Formula & Space group & System & Method & Result \\
\hline
V2MnY2Si3O12 & I41/acd & - & ML-r2SCAN+U & hole effective mass 15.9 m₀ \\
Zn2WO7Se & P31c & at 300 K & ML-r²SCAN & isotope-pure lattice thermal conductivity (LTC) 1.28 W m⁻¹ K⁻¹ \\
PtAl2 on ZnS(001) & - & - & ML-r²SCAN & interfacial energy 0.79 J m-2 \\
ZnHg3Te8 & I-4m2 & - & ML-r²SCAN & electron effective mass 0.179 m₀ \\